Properties predicted by machine learning for real and hypothetical materials (not calculations).

| Compound | Functional | Remark | Valence offset (film less substrate) [eV] |
|---|---|---|---|
| Ca2Si(100) (Pnma)/Nb2O5(100) (C2/c) | ML-r2SCAN+rVV10 with HSE06 band edges | - | 3.94 |
| P63/mmc WS2(0001) on I4/mmm SrO2(001) | ML-r2SCAN+rVV10 with HSE06 band edges | - | 0.79 |
| Na2O(111) (Fm-3m)/SnF3(100) (Fm-3m), fit 2 | ML-r2SCAN+rVV10 with HSE06 band edges | - | 1.24 |
| MoS2(0001) (P6_3/mmc)/SbI3(01-12) (R-3) | ML-r2SCAN+rVV10 with HSE06 band edges | - | 0.50 |
| I4/mcm BaTe2(112) on Fm-3m NiO(100) | ML-r2SCAN+rVV10 with HSE06 band edges | - | 1.73 |
| CdS(100) (F-43m)/Rh2S3(100) (Pbcn) | ML-r2SCAN+rVV10 with HSE06 band edges | - | -1.00 |
| CaSnO3(01-12) (R-3)/CaGa2As2(10-14) (R-3m) | ML-r2SCAN+rVV10 with HSE06 band edges | - | -4.57 |
| NaCl(100) (Fm-3m)/SnO2(101) (P4_2/mnm) | ML-r2SCAN+rVV10 with HSE06 band edges | - | -0.31 |
| GaAs(110) (F-43m)/CdZnTe2(100) (P-4m2) [zincblende (110)] | ML-r2SCAN+rVV10 with HSE06 band edges | - | 0.29 |
| Cu3VSe4(110) (P-43m)/Bi2MoO6(100) (Pca2_1) | ML-r2SCAN+rVV10 with HSE06 band edges | - | 2.35 |
| BaHBr(001) (P4/nmm)/Cu2CdGeSe4(001) (I-42m) | ML-r2SCAN+rVV10 with HSE06 band edges | - | -1.24 |
| Gd2Ti2O7(100) (Fd-3m)/As2S3(010) (P2_1/c) | ML-r2SCAN+rVV10 with HSE06 band edges | 4f levels left out | -1.58 |
| PbTe(100) (Fm-3m)/Ga2O3(01-12) (R-3c) | ML-r2SCAN+rVV10 with HSE06 band edges | - | 3.13 |
| LaCrO3(100) (Pnma)/GeO2(110) (P4_2/mnm) | ML-r2SCAN+rVV10 with HSE06 band edges | - | 0.72 |
| F-43m GaP(111)B on P-3m1 CaMg2Sb2(0001) | ML-r2SCAN+rVV10 with HSE06 band edges | - | -0.38 |
| Ta2O5(110) (C2/c)/SrTiO3(110) (Pm-3m) | ML-r2SCAN+rVV10 with HSE06 band edges | - | -0.27 |